Approximate values: calculated results with some random noise added.

Approximate DFT-HSE06 | the V_Se–V_Se complex in 2H-Se2W | binding energy (positive if they attract) (between neutral defects) | about 0.04 eV
According to approximate DFT-HSE06, the binding energy (positive if they attract) (between neutral defects) for the C_O–Sn_In complex in bixbyite In2O3 equals about 0.45 eV.
Going by approximate DFT-HSE06, the binding energy (positive if they attract) (between neutral defects) for N on O's site next to Nb on Zr's site in monoclinic ZrO2 (P21/c) should be about 2.9 eV.
Based on approximate DFT-HSE06, the binding energy (positive if they attract) (between neutral defects) for substitutional As on the Si site adjacent to substitutional vanadium on the Si site in 4H-CSi is estimated at 2.16 eV.
Based on approximate DFT-HSE06, the binding energy (positive if they attract) (between neutral defects) for the Li_Zn–V_Se complex in SeZn is estimated at about 1.87 eV.
The table lists the approximate DFT-HSE06 binding energy (positive if they attract) (between neutral defects) for the Cl_S–V_S complex in zincblende SZn (remark: the host may rearrange around Cl_S–v_S(0)) as about 1.04 eV.
[approximate DFT-HSE06] The binding energy (positive if they attract) (between neutral defects) for the C_O–F_O complex in beta-Ga2O3 is 0.98 eV.
What does approximate DFT-HSE06 give for the binding energy (positive if they attract) (between neutral defects) of the As_Ge–Ga_Ge complex in Ge? about 1.53 eV.
In approximate DFT-HSE06, the binding energy (positive if they attract) (between neutral defects) associated with Sb on Si's site next to Se on Si's site in diamond cubic Si (Fd-3m) is about 0.55 eV.
Going by approximate DFT-HSE06, the binding energy (positive if they attract) (between neutral defects) for the F_O–Hf_Zr complex in monoclinic O2Zr should be about -0.01 eV.
Modelling the B_Ga–Zn_Ga complex in GaN with approximate DFT-HSE06, one finds that the binding energy (positive if they attract) (between neutral defects) is about 0.24 eV.
For a system consisting of the Ge_Zr–N_O complex in m-O2Zr, the approximate DFT-HSE06 binding energy (positive if they attract) (between neutral defects) is 0.61 eV.
Approximate DFT-HSE06 binding energy (positive if they attract) (between neutral defects) for the Al_Si–Si_Hf complex in zircon-type HfO4Si (remark: Al_Si–Si_Hf can rearrange into a lower defect): 1.07 eV.
For the Cl_C–O_i complex in 4H-CSi, the binding energy (positive if they attract) (between neutral defects) expected from approximate DFT-HSE06 is about 3.1 eV.
Next is the N_O–F_i complex in monoclinic HfO2 (remark: N_O–F_i(0) can rearrange into a lower defect; N_O–F_i can rearrange into a lower defect; the host may rearrange around F_i(0); F_i can rearrange into a lower defect), where approximate DFT-HSE06 puts the binding energy (positive if they attract) (between neutral defects) at 1.7 eV.
At the approximate DFT-HSE06 level, the binding energy (positive if they attract) (between neutral defects) for Be on Al's site next to O on As's site in zinc-blende AlAs (F-43m) is about 2.28 eV.
In the case of the Hf_La–Zr_La complex in hexagonal La2O3 (remark: a level of Hf_La(0) may be missing; a level of Zr_La(0) may be missing), the binding energy (positive if they attract) (between neutral defects) from approximate DFT-HSE06 is about 0.6 eV.
In this work, the binding energy (positive if they attract) (between neutral defects) for the La_Al–H_i complex in alpha-Al2O3 (R-3c, No. 167) at the approximate DFT-HSE06 level is -0.2 eV.
